We used a machine-learned model to estimate what the named method would give for every value below; these are not calculations or measurements. Some random noise has been added.

The estimated r²SCAN number for the impurity-modified work of separation of Pt(001) in contact with O-terminated PdCoO2(0001) across an interface containing B impurities at 1.2e15 cm⁻² (remark: not checked against measurements) is about 3.00 J m-2.
For a system consisting of the Cr-H pair (Cr_{i}–H_{i}) in diamond cubic Si, the estimated HSE06 complex binding energy (positive means attraction) for neutral defects is 1.34 eV.
Within estimated r²SCAN, the work of separation (relaxed, with the impurity staying on whichever surface gives the lower energy) for Be(0001)/NiSi2(110) with 12.2 O atoms per square nanometre between film and substrate (remark: not checked against measurements) comes to 0.2 J m-2.
The interfacial segregation energy obtained with estimated r²SCAN for Be at a site normally held by Si at the PtSn4/Si(110) interface (remark: an idealized interface) is -2.4 eV.
Here the segregation energy (dopant energy at the best interface site minus that inside the semiconductor) for a single N atom replacing Ge located at the Ge(111)/Zr2Rh (relaxed from COD 1524522) boundary (remark: an idealized interface) is given by estimated r²SCAN as about -2.85 eV.
The value we adopt for the estimated r²SCAN relaxed work of separation (cost per unit area of detaching the film, with the impurity on the more favourable face) of a layer of In(101) on a substrate of Al-terminated LiAlO2(101) with H at 1.11 monolayer coverage sandwiched between them (remark: not checked against measurements) is 0.18 J m-2.
The estimated r²SCAN+rVV10 functional places the impurity-modified work of separation for the Co(0001)/Sn-terminated SrSnO3(010) interface after the addition of H at a dose of 1.0e15 cm^-2 (remark: this method failed a lab check: a work of adhesion's change between two substrates) at 1.0 J m-2.
Turning to a pair made of an O-site vacancy and a Cd substitutional on Sn in rutile SnO₂, the estimated HSE06 binding energy for neutral pair from neutral constituents (isolated defects minus complex) amounts to 3.87 eV.
The estimated HSE06 functional places the defect-pair binding energy (all species neutral, positive for attraction) for an adsorbed O atom adjacent to one Li atom adsorbed on the sheet in single-layer MoS2 at about 2.10 eV.
For the TiB2 (AlB2 type)/Si(111) heterointerface hosting Sb on a host lattice site (remark: an idealized interface), the interfacial segregation energy (energy at the preferred interface site, taking the semiconductor interior as zero) expected from estimated r²SCAN is -0.57 eV.
In the estimated HSE06 description of interstitial Ag next to interstitial C in zinc-blende SiGe (F-43m, an ordered alloy), the E$_{b}$ (neutral pair from neutral constituents, positive means attraction) is about 1.16 eV.
The table lists the estimated r²SCAN segregation energy per dopant atom for interstitial Nb at the interface of La (fcc) on Si(111) (remark: an idealized interface) as -2.56 eV.
For an overlayer of Ir(111) on Nb2O5(110) with 1.4e15 Mg atoms per square centimetre at the buried interface (remark: this method failed a lab check: a work of adhesion's change between two substrates), the impurity-modified work of separation at the estimated r²SCAN+rVV10 level of theory is 2.9 J m-2.
In estimated r²SCAN, the interfacial segregation energy associated with substitutional Bi on the Si site at the Pd2Ge (Fe2P type)/Si(111) interface (remark: an idealized interface) is -0.90 eV.
Applied to an extra Ag atom between lattice sites at the Si(110) face beneath a layer of ScNi2Ga (remark: an idealized interface), estimated r²SCAN gives the interfacial segregation energy (energy at the preferred interface site, taking the semiconductor interior as zero) as -1.7 eV.
The entry for Y2Au (relaxed from COD 2018284) on SiGe(110) with a substitutional C atom at the interface (remark: an idealized interface) records the estimated r²SCAN dopant segregation energy (best interface site relative to the semiconductor interior, negative if the interface is preferred) as -0.81 eV.
In estimated HSE06, the complex binding energy for neutral defects (positive = bound) associated with Au in an interstitial position paired with C in an interstitial position in 2H-MoS₂ is about -0.4 eV.
We consider the Ag(001)/C49-structured TiSi2(111) junction incorporating Zr at 10.7 atoms per nm² (remark: this method has passed no lab check, and failed one on pairs that react), for which the estimated r²SCAN+rVV10 work of adhesion (energy per area to part the interface into relaxed surfaces, leaving the impurity where the energy is lower) is about 2.76 J m-2.
